Machine-learning estimates, not calculations

Task: estimate the estimated r2SCAN+rVV10 result for a Pnnm InS(101)/F-43m SiC(111)B stack.
Answer: interface separation energy 1.58 J m⁻²

Q: What does estimated r2SCAN+rVV10 give for a P3221 SiO2(10-10)/P21/c TaON(100) stack?
A: The interface separation energy is 3.56 J m⁻².

Task: estimate the estimated r2SCAN+rVV10 result for a Fdd2 TiP2S6(110)/I41/a HfGeO4(001) stack.
Answer: interface separation energy 0.3 J m⁻²

Q: What does estimated r2SCAN+rVV10 give for a R-3c Cr2O3(0001)/Fm-3m Na2Te(111) stack?
A: The interface separation energy is 1.54 J m⁻².

Q: What does estimated r2SCAN+rVV10 give for Fm-3m BaS(100) on R-3m BaGeF6(10-10)?
A: The interface separation energy is 0.32 J m⁻².

Task: estimate the estimated r2SCAN+rVV10 result for P63/mmc Ti2InN(0001) on P6/mmm MgB2(10-11).
Answer: interface separation energy 4.12 J m⁻²

Task: estimate the estimated r2SCAN+rVV10 result for Pnma Ca2Ge(100) on F-43m InSb(100).
Answer: interface separation energy 1.2 J m⁻²

Task: estimate the estimated r2SCAN+rVV10 result for Cd(0001) on SiC(10−10) (4H structure) (remark: this method failed its lab check).
Answer: work of interfacial separation per unit area 1.75 J m⁻²

Q: What does estimated r2SCAN+rVV10 give for P-62m Pt2Ge(10-10) on P41212 SiO2(001) (remark: this method failed a lab check: work of separation)?
A: The interface separation energy is 1.76 J m⁻².

Q: What does estimated r2SCAN+rVV10 give for a P4/mmm TiAl(001)/Pnma ZrPtGe(101) stack?
A: The interface separation energy is 4.42 J m⁻².

Task: estimate the estimated r2SCAN+rVV10 result for an I4/mmm WSi2(110)/Fm-3m K2Pt(111) stack (remark: this method failed a lab check: work of separation).
Answer: interface separation energy 0.71 J m⁻²

Q: What does estimated r2SCAN+rVV10 give for a R-3m RbTbSe2(0001)/I-42m Cu2HgSiTe4(110) stack?
A: The interface separation energy is 0.33 J m⁻².

Q: What does estimated r2SCAN+rVV10 give for an I41md NbAs(101)/P63/mmc MoTe2(0001) stack (remark: this method failed a lab check: work of separation)?
A: The interface separation energy is 0.54 J m⁻².

Task: estimate the estimated r2SCAN+rVV10 result for a Fm-3m Pd(111)/Fm-3m Cu(110) stack.
Answer: interface separation energy 3.52 J m⁻²

Task: estimate the estimated r2SCAN+rVV10 result for a R-3m PtCoO2(0001)/P-6m2 ZrTe(10-11) stack.
Answer: interface separation energy 4.79 J m⁻²

Q: What does estimated r2SCAN+rVV10 give for a Fm-3m Rh(100)/P3121 Te(10-10) stack (remark: this method failed a lab check: work of separation)?
A: The interface separation energy is 2.79 J m⁻².

Q: What does estimated r2SCAN+rVV10 give for a C2/m Ta2Te3(20-1)/F-43m LiZnN(100) stack (remark: this method failed a lab check: work of separation)?
A: The interface separation energy is 0.68 J m⁻².

Task: estimate the estimated r2SCAN+rVV10 result for Pnma Ni2Si(100) on Fd-3m LuIr2(110).
Answer: interface separation energy 4.57 J m⁻²

Q: What does estimated r2SCAN+rVV10 give for the SiO2(100) (rutile structure)–Os(0001) interface (remark: this method failed a lab check: a work of adhesion's change between two substrates)?
A: The work of interfacial separation per unit area is 0.46 J m⁻².

Task: estimate the estimated r2SCAN+rVV10 result for the MoC(10−11) (tungsten carbide structure)–Ru(0001) interface (remark: this method has passed no lab check, and failed one on pairs that react).
Answer: work of interfacial separation per unit area 4.66 J m⁻²

Q: What does estimated r2SCAN+rVV10 give for a Cmcm HfSi2(010)/Pm-3m Ti3AlN(100) stack?
A: The interface separation energy is 3.52 J m⁻².

Task: estimate the estimated r2SCAN+rVV10 result for I-4 Ni3P(100) on Im-3m Li(110).
Answer: interface separation energy 2.42 J m⁻²

Q: What does estimated r2SCAN+rVV10 give for P63mc AlN(0001)B on R-3m RbSmO2(0001)?
A: The interface separation energy is 0.82 J m⁻².

Task: estimate the estimated r2SCAN+rVV10 result for the TaN-ended Ta2N(11−21) (ε-Fe2N structure)–Rh(111) interface (remark: this method has passed no lab check, and failed one on pairs that react).
Answer: work of interfacial separation per unit area 5.2 J m⁻²

Task: estimate the estimated r2SCAN+rVV10 result for a P6/mmm YbSi2(10-11)/Pm-3n V3Ge(110) stack.
Answer: interface separation energy 3.67 J m⁻²

Q: What does estimated r2SCAN+rVV10 give for an I4/mmm WSi2(001)/P63/mcm Zr5Ge3(10-10) stack?
A: The interface separation energy is 4.17 J m⁻².

Q: What does estimated r2SCAN+rVV10 give for a Fm-3m Pt(100)/Pnma ZrPtGe(001) stack?
A: The interface separation energy is 4.53 J m⁻².

Q: What does estimated r2SCAN+rVV10 give for a R-3m Ti8C5(0001)/Pm-3m Cu3Au(111) stack?
A: The interface separation energy is 4.11 J m⁻².

Task: estimate the estimated r2SCAN+rVV10 result for a P63/mmc Nb2GaC(0001)/Pm-3m SrZrO3(100) stack (remark: this method failed a lab check: work of separation).
Answer: interface separation energy 1.82 J m⁻²

Task: estimate the estimated r2SCAN+rVV10 result for a P-421m BaTe3(100)/Pnma BaSi2O5(100) stack.
Answer: interface separation energy 0.43 J m⁻²

Q: What does estimated r2SCAN+rVV10 give for a P21212 Pd7Se4(010)/P63/mmc Cd(0001) stack?
A: The interface separation energy is 1.95 J m⁻².

Q: What does estimated r2SCAN+rVV10 give for a Pm-3m ZrRu(100)/Cmcm ScGe2(021) stack?
A: The interface separation energy is 4.03 J m⁻².